C₄₀H₂₄F₄N₂O₈Sc₂ (No. 2) by ML-r2SCAN+rVV10 -> effective mass of electrons 8 m₀